Estimates, from a fitted model

For each compound: ML-estimated band gap E_g [eV]; ML-estimated incompressibility [GPa]; ML-estimated Vickers hardness [HV]
RbEuSe$_{2}$: 1.5, 36.5, 130
P21/c GePb2Se0.8S3.2: 1.8, 28.7, 114
BaSi$_{6.99}$Ge$_{0.01}$P$_{10}$: 1.3, 56, 712
CsSnICl$_{2}$: 2.1, 18.7, 56
SiIn$_{4}$C$_{4}$ (#186): 1.4, 107, 612
CaLaCuSe$_{3}$ (#62): 2.0, 51, 228
Na$_{2}$PbCl$_{6}$ (#225): 3.0, 15.0, 66
Y$_{4}$Ti$_{3}$Si$_{2}$Se$_{6}$O$_{10}$: 1.1, 77, 575
C2/c Nb2TeO6: 2.6, 94, 652
SrHgGeS$_{4}$: 3.0, 40.7, 203
P63mc Y0.23Ga0.77N: 3.2, 161, 1371
Mg$_{6}$Ge$_{6}$S$_{24}$H$_{12}$: 3.5, 29.4, 242
CaSn(GdO$_{3}$)$_{2}$: 4.8, 146, 758
KGaGeSe4: 2.4, 19.7, 198
Cd$_{0.75}$In$_{2.1}$Rb$_{0.188}$Cs$_{0.012}$Te$_{4}$: 1.2, 23.4, 154
Al$_{0.1}$In$_{0.259}$Ga$_{0.111}$B$_{0.53}$As: 1.3, 96, 795